Formula	Symmetry	System	Theory	Remark	Result
AlBa₃N₃	P2₁/c	-	ML-HSE	-	predicted energy band gap 2.2 eV
Zn₁₄Co₂Se₇	Fmm2	(131) surface plane	ML-GGA-PBEsol	-	surface energy σ 0.5 J/m²
Zn₃Se₂S	Cc	Ni on the Zn site (Ni_{Zn})	ML-r2SCAN with HSE06 band edges	further charges may be stable	(0/-1) thermodynamic transition level above the valence band edge 2.0 eV
Rb₂KI₃	P4/n	-	ML-r2SCAN, quasi-harmonic to first order	-	mean linear thermal expansion coefficient at room temperature from r2SCAN 33 10⁻⁶/K
Sc₈Te₅Se₆S	P2₁/c	-	ML-HSE	-	predicted energy band gap 1.1 eV
MoSn₃MnK₄O₁₃	Cm	-	ML-r2SCAN+U	-	predicted energy band gap 1.7 eV
PdSr₄Se₃	Pm-3m	-	ML-HSEsol	-	predicted energy band gap 1.8 eV
Zr-Al-Y-Si-O-N glass (cation ratio Zr:Al:Y:Si = 33:31:22:14, N/(N+O) = 0.12)	-	-	ML-r²SCAN	a learned potential made the glass	static relative permittivity 15
Ni₂Sr₂GeP	Aem2	-	ML-r²SCAN	-	formation energy per atom -0.8 eV atom⁻¹
SnPt₂	Pnma	paired Pt-on-Sn and Sn-on-Pt antisites, charge: 0	ML-r²SCAN	-	energy required to interchange two atoms on nearby lattice sites 1.8 eV
NaMg(BH4)3	P21/c	-	ML-r²SCAN	-	effective mass of electrons 1.2 mₑ
film of tetragonal CdSiAs₂(110) on cubic GeTe(100)	-	-	ML-r2SCAN+rVV10	this method failed a lab check	ideal work of separation 0.5 J/m²
CdMgSiS₄	I-4	-	ML-r²SCAN	without LO-TO splitting	maximum zone-center phonon frequency (no LO-TO splitting) 510 cm-1
amorphous Ba88Si12 oxide	-	-	ML-r2SCAN+rVV10	a learned potential made the glass	elastic modulus (E) 40 GPa
MoZn₂O₄	C2/c	-	ML-HSE	-	high-frequency dielectric constant 6.0
InAs₀.₇₅Sb₀.₂₅/In₀.₃₇₅Ga₀.₆₂₅P interface on GaP₀.₃₇₅Sb₀.₆₂₅(001)	-	-	ML-HSE06+SOC	this method failed a lab check	electron barrier from InAs₀.₇₅Sb₀.₂₅ into In₀.₃₇₅Ga₀.₆₂₅P 0.6 eV